Surrogate-model predictions

4H-silicon carbide [P6_3mc, #186], defect pair of a P dopant on a Si site and a Ge dopant on a C site (P(Si)–Ge(C)) by estimated HSE06 hybrid DFT → binding energy E_b (> 0 is attractive) for Ge(C)[0] + P(Si)[+] → (Ge(C)–P(Si))[+] 0.46 eV
baddeleyite-type hafnium dioxide, defect pair of interstitial vanadium and a C dopant on a Hf site by ML-estimated HSE06 hybrid DFT → binding energy E_b (> 0 is attractive) for C(Hf)[4-] + vanadium(i)[-] → (C(Hf)–vanadium(i))[5-] 2.48 eV